formula & symmetry & theory & result \\
\hline
Rb7Dy8Mg9 & P-3m1 & ML-r²SCAN, quasi-harmonic to first order & mean linear thermal expansion coefficient at 300 K from r2SCAN 21.9 10⁻⁶/K \\
CdZn$_{3}$S$_{4}$ & P$\bar{4}$3m, cubic & ML-r²SCAN+rVV10 & average linear thermal expansion coefficient at 300 K 6.3 10⁻⁶/K \\
As$_{2}$FeSi & Fm$\bar{3}$m, cubic & ML-r2SCAN & average linear thermal expansion coefficient at 300 K 10.8 10⁻⁶/K \\
LiY$_{4}$N$_{4}$ & I4/mmm, tetragonal & ML-r2SCAN & average linear thermal expansion coefficient at 300 K 8.9 10⁻⁶/K \\
Hf$_{5}$S$_{4}$ & P4$_{1}$2$_{1}$2, tetragonal & ML-r²SCAN, quasi-harmonic to first order & mean linear thermal expansion coefficient at 300 K from r2SCAN 8.4 10⁻⁶/K \\
Y$_{4}$Hf$_{3}$O$_{12}$ & R$\bar{3}$, rhombohedral & ML-r2SCAN & average linear thermal expansion coefficient at 300 K 8.0 10⁻⁶/K \\
PtGeO$_{4}$ & P2/m, monoclinic & ML-r²SCAN, quasi-harmonic to first order & mean linear thermal expansion coefficient at 300 K from r2SCAN 5.1 10⁻⁶/K \\
Hf$_{3}$SnC & Pm$\bar{3}$m, cubic & ML-r2SCAN & average linear thermal expansion coefficient at 300 K 6.7 10⁻⁶/K \\
YbZr2TiCo2Ir & P1 & ML-r²SCAN, quasi-harmonic to first order & mean linear thermal expansion coefficient at 300 K from r2SCAN 8.5 10⁻⁶/K \\
Ta3GeN & Cmcm & ML-r²SCAN, quasi-harmonic to first order & mean linear thermal expansion coefficient at 300 K from r2SCAN 7.1 10⁻⁶/K \\
NbCo$_{4}$Ni & F$\bar{4}$3m, cubic & ML-r²SCAN, quasi-harmonic to first order & mean linear thermal expansion coefficient at 300 K from r2SCAN 10.3 10⁻⁶/K \\
defect chalcopyrite HgAl$_{2}$Te$_{4}$ & - & ML-r²SCAN, quasi-harmonic to first order & mean linear thermal expansion coefficient at 300 K from r2SCAN 9.0 10⁻⁶/K \\
La$_{2}$Hf$_{3}$BiAs$_{3}$ & Cmcm, orthorhombic & ML-r²SCAN, quasi-harmonic to first order & mean linear thermal expansion coefficient at 300 K from r2SCAN 9.6 10⁻⁶/K \\
In$_{4}$NiGa$_{2}$ & R$\bar{3}$m, rhombohedral & ML-r²SCAN, quasi-harmonic to first order & mean linear thermal expansion coefficient at 300 K from r2SCAN 20.6 10⁻⁶/K \\
Mn$_{6}$Sn$_{2}$C & Fm$\bar{3}$m, cubic & ML-r²SCAN, quasi-harmonic to first order & mean linear thermal expansion coefficient at 300 K from r2SCAN 14.7 10⁻⁶/K \\
Sr4BeAg6Se5S3 & #14 & ML-r²SCAN, quasi-harmonic to first order & mean linear thermal expansion coefficient at 300 K from r2SCAN 18.5 10⁻⁶/K \\
Ag$_{3}$InGeO$_{5}$ & P$\bar{1}$, triclinic & ML-r2SCAN & average linear thermal expansion coefficient at 300 K 8.0 10⁻⁶/K \\
MnIn & P4/mmm, tetragonal & ML-r2SCAN & average linear thermal expansion coefficient at 300 K 19.4 10⁻⁶/K \\
Ti$_{7}$Ir$_{2}$C$_{3}$N$_{2}$O$_{7}$ & C2/m, monoclinic & ML-r²SCAN, quasi-harmonic to first order & mean linear thermal expansion coefficient at 300 K from r2SCAN 6.6 10⁻⁶/K \\
GeSn3S8 & P-4 & ML-r²SCAN+rVV10, quasi-harmonic to first order & mean linear thermal expansion coefficient at 300 K from r2SCAN 10.4 10⁻⁶/K \\
yttrium indium oxide (YInO$_{3}$) & P6$_{3}$cm, hexagonal & ML-r2SCAN & average linear thermal expansion coefficient at 300 K 6.9 10⁻⁶/K \\
zinc metasilicate (ZnSiO$_{3}$) & C2/c, monoclinic & ML-r2SCAN & average linear thermal expansion coefficient at 300 K 10.7 10⁻⁶/K \\
Tb2MgZr2Al6Sn6 & P3m1 & ML-r²SCAN, quasi-harmonic to first order & mean linear thermal expansion coefficient at 300 K from r2SCAN 12.2 10⁻⁶/K \\
Y$_{7}$Cu$_{3}$Si$_{3}$B$_{5}$ & R$\bar{3}$, rhombohedral & ML-r²SCAN, quasi-harmonic to first order & mean linear thermal expansion coefficient at 300 K from r2SCAN 9.6 10⁻⁶/K \\
MnRhIr & P4/mmm & ML-r²SCAN, quasi-harmonic to first order & mean linear thermal expansion coefficient at 300 K from r2SCAN 9.0 10⁻⁶/K \\
Ra$_{3}$Tc$_{3}$Sb$_{2}$Te$_{2}$O$_{10}$ & P$\bar{1}$, triclinic & ML-r2SCAN & average linear thermal expansion coefficient at 300 K 9.6 10⁻⁶/K \\
hafnium monocarbide (HfC) & Fm$\bar{3}$m, cubic & ML-r2SCAN & average linear thermal expansion coefficient at 300 K 5.4 10⁻⁶/K \\
RaInO3 & Pm-3m & ML-r²SCAN, quasi-harmonic to first order & mean linear thermal expansion coefficient at 300 K from r2SCAN 14.1 10⁻⁶/K \\
gadox (Gd$_{2}$O$_{2}$S) & P$\bar{3}$m1, trigonal & ML-r2SCAN & average linear thermal expansion coefficient at 300 K 8.6 10⁻⁶/K \\
LiTaO$_{2}$ & R3m, rhombohedral & ML-r²SCAN, quasi-harmonic to first order & mean linear thermal expansion coefficient at 300 K from r2SCAN 11.1 10⁻⁶/K \\
Ti3V2Ga6 & Pmmn & ML-r²SCAN, quasi-harmonic to first order & mean linear thermal expansion coefficient at 300 K from r2SCAN 11.3 10⁻⁶/K \\
In$_{6}$Co$_{3}$As & P$\bar{1}$, triclinic & ML-r2SCAN & average linear thermal expansion coefficient at 300 K 15.2 10⁻⁶/K \\